Surrogate-model predictions for possibly hypothetical materials

We ran ML-r²SCAN+rVV10 on Cmcm CaTi2O4(001) on I41/amd Sn(110) (remark: this method failed a lab check) and found that its work of separation per unit area is 1.42 J m⁻².
When the rhombohedral MoS2(0001)/orthorhombic RuP2(101) interface is calculated with ML-r²SCAN+rVV10 (remark: this method failed a lab check), the work of separation per unit area is 0.70 J m⁻².
We ran ML-r²SCAN+rVV10 on the tetragonal AgTcO4(112)/4H SiC(11-20) interface (remark: this method failed a lab check) and found that its work of separation per unit area is 2.43 J m⁻².
When the trigonal SrMg2Sb2(0001)/tetragonal Zr2Ni(101) interface is calculated with ML-r²SCAN+rVV10 (remark: this method failed a lab check), the work of separation per unit area is 2.06 J m⁻².